Q: What does ML-r2SCAN+U+rVV10 give for FeSb2F12 (P-1, no. 2) (remark: without LO-TO splitting)?
A: The highest zone-center phonon frequency is 691 cm⁻¹.

Q: What does ML-r2SCAN+rVV10 give for Cs2RbRh3Br12 (C2/m)?
A: The hole mass is 5.4 m_e.

Task: estimate the ML-r2SCAN+rVV10 result for Co24Fe5Al3Mn15 (P-1, no. 2).
Answer: formation energy -0.18 eV per atom

Q: What does ML-r2SCAN give for a CdTa36Si17C18(001) slab (P1, no. 1)?
A: The work function is 4.09 eV.

Q: What does ML-r2SCAN with HSE06's shift give for amorphous silicon yttrium hafnium oxide (Y/(Si+Y+Hf) = 0.23, Hf/(Si+Y+Hf) = 0.19) (remark: a learned potential made the glass; this method failed a lab check)?
A: The predicted Tauc gap is 6.24 eV.

Task: estimate the ML-r2SCAN with HSE06 band edges result for a Mg_Cu center in AlIn2Cu3Se6 (C2, no. 5) (remark: further charges may be stable).
Answer: transition level above valence band (+1/0) 1.19 eV

Task: estimate the ML-r2SCAN+rVV10 result for amorphous silicon yttrium titanium oxide (Y/(Si+Y+Ti) = 0.35, Ti/(Si+Y+Ti) = 0.08) (remark: a learned potential made the glass).
Answer: density 3.55 g/cm³

Task: estimate the ML-HSE06 result for Sn5Zn6Mn4Ge5As20 (Pm, no. 6).
Answer: predicted band gap 0.51 eV

Q: What does ML-r2SCAN+rVV10 with HSE06 band edges give for O on S's site in SnS2 (R-3m) (in the growth that favours it most) (remark: further charges may be stable)?
A: The formation energy with Fermi level in mid gap is 0.69 eV.

Task: estimate the ML-r2SCAN+rVV10 with HSE06 band edges result for Cd(0001) on top of Al2O3(100) (β-gallia type).
Answer: electron barrier 2.41 eV

Task: estimate the ML-r2SCAN+rVV10 result for CaZr2Cd4O9 (Amm2).
Answer: formation energy -2.45 eV per atom

Q: What does ML-r2SCAN with HSE06 band edges give for a Mo_N center in MoYN3 (P21/m, no. 11) (remark: further charges may be stable)?
A: The transition level above valence band (+1/0) is 2.04 eV.

Task: estimate the ML-r2SCAN+rVV10 result for SrAs2S4 (Cc, no. 9).
Answer: bulk modulus 24.9 GPa

Task: estimate the ML-r2SCAN result for Ga5Y8Gd12O15 (P2/c, no. 13).
Answer: bulk modulus 106 GPa

Task: estimate the ML-r2SCAN with HSE06 band edges result for a C_P center in Na3Sn2Cu3P6 (I-43m, no. 217) (remark: further charges may be stable).
Answer: transition level above valence band (0/-1) 0.12 eV

Q: What does ML-RPBE give for a CuNbGe(210) slab (Pnma, no. 62)?
A: The adsorption energy of O by RPBE is -0.78 eV.